| formula | space group | case | functional | remark | result |
|---|---|---|---|---|---|
| Ru2TaNb3(10-11) surface | R-3m | - | ML-r2SCAN meta-GGA | - | work function 3.78 eV |
| perovskite YScO3 (110)/orthorhombic CsPbBr3 (010) | - | - | ML-r2SCAN+rVV10 with HSE06 band edges | - | valence offset (film less substrate) -2.08 eV |
| La4YFe3CoSn6 | P4mm | - | ML-r2SCAN meta-GGA | - | shear modulus 36.3 GPa |
| CdMnTeO6 | P-31c | - | ML-r2SCAN+U+rVV10 | - | shear modulus 63 GPa |
| rhombohedral BiAlO3 (11-20)/monoclinic ZnSiO3 (110) | - | - | ML-r2SCAN+rVV10 | this method failed a lab check | work of separation 1.65 J/m² |
| TiNi3 on CdS(000-1) | - | - | ML-r2SCAN meta-GGA | - | interface energy 0.67 J/m² |
| TlSO2Br | Pmmn | neutral O vacancy, O-rich | ML-r2SCAN meta-GGA | - | formation energy 2.36 eV |
| Ga2CrTa2O8 | P-1 | - | ML-r2SCAN+U | - | electron effective mass 3.3 m_e |
| VCoSi on top of diamond (110) | - | - | ML-r2SCAN meta-GGA | - | interface energy 4.25 J/m² |
| TiO2 (112) [I41/amd]/trigonal La2O2S (01-11) | - | - | ML-r2SCAN+rVV10 with HSE06 band edges | - | valence offset (film less substrate) -1.48 eV |
| Ba3S2O9 | R-3c | neutral S vacancy, S-rich limit | ML-r2SCAN meta-GGA | - | formation energy 8.53 eV |
| Sr6MnO8(1 0 0) surface | Fm-3m | - | ML-r2SCAN+U | - | surface energy 0.58 J/m2 |
| a-Ta2Sn2O7/GaN heterojunction | - | - | ML-r2SCAN with hybrid band edges | a learned potential made the glass; this method failed a lab check | electron barrier 0.51 eV |
| I in Rh at 600 K | - | - | ML-r2SCAN meta-GGA | - | free energy of segregation to grain boundaries -1.32 eV |
| Ge/In0.75Ga0.25As0.1875P0.8125 interface, coherently strained to (001)-oriented GaP | - | - | ML-HSE06 + SOC | this method failed a lab check | electron barrier from the first layer into the second -0.12 eV |
| Ba7BiSb2O2 | I4/mmm | - | ML-r2SCAN+rVV10, quasi-harmonic to first order | - | mean linear thermal expansion at 300 K by r2SCAN 16.4 10⁻⁶/K |
| β-Mn-type Mo3Al2C (110)/trigonal CdAs2O6 (10-10) | - | - | ML-r2SCAN+rVV10 with HSE06 band edges | this method failed a lab check | electron barrier 0.16 eV |
| BiTlTe2 | R-3m | - | ML-r2SCAN meta-GGA | - | formation energy -0.34 eV/atom |
| KSnBr3 | Cmcm | - | ML-HSE06 hybrid DFT | - | electronic permittivity 4.20 |
| Zn0.4375Cd0.5625Se0.75Te0.25/In0.125Ga0.875As0.1875Sb0.8125 interface, coherently strained to (001)-oriented InAs | - | - | ML-HSE06 + SOC | this method failed a lab check | electron barrier from the first layer into the second 0.10 eV |
| SrSiO3 | Pm-3m | neutral O vacancy, O-rich | ML-r2SCAN meta-GGA | - | formation energy 6.11 eV |
| CaCoN2 | I-42d | - | ML-DFT (PBEsol) | - | resistivity at 300 K 77 μΩ cm |
| Sr31Si12.7O56.3 glass | - | - | ML-r2SCAN+rVV10 | a learned potential made the glass | Young's modulus 60 GPa |
| Y5Sn4 | P63/mcm | (11-22) surface | ML-r2SCAN meta-GGA | - | surface energy 1.04 J/m2 |